Estimated by a model fitted to DFT

ferroelectric orthorhombic HfO2, Si on the O site paired with W on the Hf site (Si_{O}–W_{Hf}); estimated HSE; pair binding energy (Si_{O}′′ + W_{Hf}′′ -> (Si_{O}-W_{Hf})′′′′, energy cost of separating the pair): 0.86 eV
4H-SiC, As on the Si site paired with Ni on the Si site (As_{Si}–Ni_{Si}); ML-HSE; pair binding energy (As_{Si}^{•} + Ni_{Si}′ -> (As_{Si}-Ni_{Si})^{×}, energy cost of separating the pair): 0.44 eV